Estimates from a network trained on simulations for known or invented materials

Q: What does ML-r2SCAN+rVV10 with HSE06 band edges give for TiAl(101) on In2O3(11−20) (corundum structure)?
A: The electron barrier is -0.74 eV.

Task: estimate the ML-DFT (r2SCAN) result for Y3BS6 (space group Cmc21).
Answer: mean linear thermal expansion at 300 K 9.9 ppm/K

Task: estimate the ML-DFT (r2SCAN) result for Ta2Pt15Rh9 (space group P222).
Answer: plasma frequency 3.79 eV

Task: estimate the ML-r2SCAN with HSE06's shift result for glassy GeSiTeS (atomic ratio Ge:Si:Te:S = 4:4:83:9) (remark: a learned potential made the glass; this method failed a lab check).
Answer: predicted Tauc gap 0.58 eV

Task: estimate the ML-DFT (r2SCAN) result for TaRuRh2 (space group P4/mmm).
Answer: bulk modulus 292 GPa

Q: What does ML-r2SCAN+rVV10 with HSE06 band edges give for a Zn2SnO4 (001) [Imma] [spinel (100)]/NaErS2 (0001) [R-3m] junction (remark: 4f levels left out)?
A: The valence offset (film less substrate) is -1.19 eV.

Task: estimate the ML-r2SCAN+rVV10 with HSE06 band edges result for Bi (0001) on ZnGa2O4 (001) (spinel type).
Answer: electron barrier 1.04 eV

Q: What does ML-r2SCAN+rVV10 with HSE06 band edges give for F-43m GaSb(110) on C2/c BiVO4(110)?
A: The valence offset (film less substrate) is 2.65 eV.